Surrogate-model predictions

Ta(110)/TiSi2(010) [Cmcm] interface by surrogate r2SCAN+rVV10 => work of separation 4.7 J/m²
Pd(001) on C(110) (diamond structure) by surrogate r2SCAN+rVV10 (remark: this method failed its lab check) => work of separation 4 J/m²
ZrGe(001)/La2O2S(0001) interface by surrogate r2SCAN+rVV10 (remark: this method failed a lab check: work of separation) => work of separation 1.6 J/m²
Ni3B(010)/HfSe2(0001) interface by surrogate r2SCAN+rVV10 (remark: this method failed a lab check: work of separation) => work of separation 1.5 J/m²
Ta-terminated CuAl2-type Ta2B(001) covered by CoAl(110) by surrogate r2SCAN+rVV10 (remark: this method has passed no lab check, and failed one on pairs that react) => work of separation 4.5 J/m²
Fe3Al(111)/Ti3SiC2(0001) interface by surrogate r2SCAN+rVV10 => work of separation 4.8 J/m²
TaSi2(10-10)/CsHgF3(110) interface by surrogate r2SCAN+rVV10 (remark: this method failed a lab check: work of separation) => work of separation 3.1 J/m²
Ti6O(0001)/zinc-blende BN(100) interface by surrogate r2SCAN+rVV10 (remark: this method failed a lab check: work of separation) => work of separation 5.4 J/m²
hexagonal La(0001)/CsICl2(10-11) interface by surrogate r2SCAN+rVV10 (remark: this method failed a lab check: work of separation) => work of separation 2.6 J/m²
CdTe(110)/K2S(111) interface by surrogate r2SCAN+rVV10 => work of separation 0.2 J/m²
Pm-3m LaPd3(100) on Fm-3m Ni(110) by surrogate r2SCAN+rVV10 => work of separation 3.4 J/m²
AuSn4(010)/WP2(010) interface by surrogate r2SCAN+rVV10 => work of separation 0.9 J/m²
P63/mmc AlTi4N3(0001) on Pbcn Mo2C(010) by surrogate r2SCAN+rVV10 => work of separation 5.1 J/m²
ZrRh3(111)/NiB(010) interface by surrogate r2SCAN+rVV10 => work of separation 3.8 J/m²
HfB2(11-20)/Ta2C(10-10) interface by surrogate r2SCAN+rVV10 => work of separation 5.1 J/m²
CoSi2(110)/Sc2Se3(001) interface by surrogate r2SCAN+rVV10 (remark: this method failed a lab check: work of separation) => work of separation 1.2 J/m²